Predictions of a model fitted to DFT (not calculations)

Crystal & Space group & System & Theory & Migration barrier [eV] \\
\hline
ordered Ga$_{0.875}$In$_{0.125}$As & F$\bar{4}$3m & In$_{i}$ diffusion, ion charge: 3, path: the easiest & ML-HSE06 on a learned potential's paths & 0.8 \\